Estimates, from a fitted model

# ML-estimated band gap [eV]; ML-estimated melting point T_m [K]
Pr₀.₉₄Ge₀.₀₆ClO (P4/nmm) 4.7 1700
CsRe6O8Br3 1.7 1200
B₆₆Dy 0.9 2300
Li₂S₄SiSr 4.3 1400
Ag₂Bi₂Cl₈In₂S₃ (P6̄2c) 2.1 720
CaCu₂S₄Si 3.1 1300
Cl₆HgTl₄ 3.2 570
In₀.₆₇Ga₀.₃₃As₀.₆P₀.₄ 1.1 1200